Every entry in this file is a machine-learned estimate of what the listed functional would return, not a calculated or measured result. Some random noise has been added.

Next is the 1NN complex of Mo substituting for Be with the Sb_Be substitutional defect in wurtzite BeO, where estimated HSE06 puts the binding energy (separated minus paired, all defects neutral) at about 1.5 eV.
For the binding energy (energy released when two neutral defects form a neutral pair) of the first-neighbour pair formed by one O atom in an interstitial position and Ag at an interstitial site in SnO2, estimated HSE06 yields 1.10 eV.
Going by estimated HSE06, the neutral-pair binding energy for Mo substituting for Hf and a single C interstitial on neighbouring sites in HfO2 (P21/c) should be about 2.0 eV.
For the interface segregation energy (lowest-energy interface site minus semiconductor bulk site) for interstitial Pt at the interface between Rh2Sb and Si(110) (remark: an idealized interface), the estimated r2SCAN value is about -1.74 eV.
For the complex binding energy (sum of the two neutral formation energies minus that of the neutral pair) of Ni substituting for Ga paired with an interstitial Ti atom at nearest-neighbour distance in β-Ga2O3, estimated HSE06 yields about 2.81 eV.
Our estimated r2SCAN+rVV10 estimate of the work of separation (relaxed separated slabs minus the joined interface, per unit area, with the impurity on its preferred side) for Ta(110)/Fe2P-type Pd2Si(10-11) with S impurities at 3.5e14 cm⁻² between film and substrate (remark: this method has passed no lab check, and failed one on pairs that react) is 1.8 J/m2.
If you need the work of separation for the Pd(001)-on-rhombohedral oxyfluoride-type YOF(0001) interface carrying S at a coverage of 3/4 ML (remark: this method failed a lab check: a work of adhesion's change between two substrates), estimated r2SCAN+rVV10 gives 0.4 J/m2.
The entry for CuPd(110) bonded to YVO4(100) (zircon structure) with 7.9e14 Ti atoms per square centimetre in between (remark: this method failed a lab check: a work of adhesion's change between two substrates) records the estimated r2SCAN+rVV10 relaxed work of adhesion as 2.31 J/m².
The relaxed separation work for the Hf(0001)/CoSi(001) (FeSi structure) interface with 3.1 atoms of F per square nanometre (remark: this method has passed no lab check, and failed one on pairs that react), according to estimated r2SCAN+rVV10, is 3.54 J/m².
Estimated HSE06 | Ru substituting for Si next to an interstitial Na atom in HfSiO4 (I41/amd) (remark: all defects neutral) | pairwise binding energy | 5.44 eV
If estimated HSE06 is used for an extra Au atom between lattice sites taken up by the Sb monovacancy in zinc-blende GaSb, the resulting pairing energy (isolated neutral defects minus neutral pair, positive if bound) is 2.5 eV.
